Output of a DFT surrogate for possibly hypothetical materials (not simulated directly):

VGeBi4Te10 (P4/mmm) | ML-r2SCAN+rVV10 | shear modulus μ: 17.3 GPa
Nb₂In₂C (P3̄m1, #164) | ML-r2SCAN+rVV10 | shear modulus μ: 68 GPa
La4Ga4H (Cm) | ML-DFT (r2SCAN) | shear modulus μ: 30.5 GPa
CsSH (P2₁/m, #11) | ML-DFT (r2SCAN) | shear modulus μ: 5.1 GPa
UMgSb2 (P4/nmm) | ML-r2SCAN+rVV10 | shear modulus μ: 35.1 GPa
Co₂Mn₅AsSe₂ (I4/mmm, #139) | ML-DFT (r2SCAN) | shear modulus μ: 23.6 GPa
Hf₁₅Mn₃Ir₂C₁₀ (P6₃/mmc, #194) | ML-DFT-PBEsol | shear modulus μ: 116 GPa
Y₂Se₂S (Imma, #74) | ML-r2SCAN+D4 | shear modulus μ: 29.0 GPa
KNa₂PS₄ (P4̄2₁c, #114) | ML-r2SCAN+rVV10 | shear modulus μ: 11.5 GPa
Sn₂MgSe₃ (Immm, #71) | ML-r2SCAN+rVV10 | shear modulus μ: 32.3 GPa
SrIrPt₂Ga₂ (P3̄m1, #164) | ML-DFT (r2SCAN) | shear modulus μ: 52 GPa
In₃GeAs₃SeS₁₀ (Cm, #8) | ML-DFT (r2SCAN) | shear modulus μ: 12.6 GPa
BaRh₂AsP (Cmcm, #63) | ML-DFT (r2SCAN) | shear modulus μ: 44.3 GPa
PtAu₂CrO₆ (P6̄, #174) | ML-DFT (r2SCAN) | shear modulus μ: 48.3 GPa
Rb₂CsSbO₃ (P2₁3, #198) | ML-DFT (r2SCAN) | shear modulus μ: 9.5 GPa
TaNiPdPt (I4̄m2, #119) | ML-DFT (r2SCAN) | shear modulus μ: 106 GPa